Throughout this document, values are a machine-learned model's estimates of what the named functional would produce, not calculations or measurements. Some random noise has been added.

Q: What is the estimated r²SCAN interface segregation energy for an extra Cu atom between lattice sites where Sc2Pt (relaxed from COD 2106085) meets Si (001) (remark: an idealized interface)? A: -1.6 eV.
In the case of interstitial Ta at the junction of HfH2 and Si (001) (remark: an idealized interface), the energy of segregation (dopant at the optimal interface site minus dopant in the semiconductor) from estimated r²SCAN is about -1.42 eV.
Result for Mg at a site normally held by Si at the Pd2As/Si (001) interface (remark: an idealized interface), estimated r²SCAN level, best-site segregation energy: -2.86 eV.
Estimated r²SCAN segregation energy (minimum dopant energy over interface sites minus its energy within the semiconductor) for the Al interstitial at the interface of NbH2 (relaxed from COD 9009022) on Si (110) (remark: an idealized interface): -3.1 eV.
The dopant segregation energy (positive if the dopant prefers the semiconductor interior to every interface site) for In on the Ge sublattice located at the Ge (001)/IrSn boundary (remark: an idealized interface), according to estimated r²SCAN, is -1.3 eV.
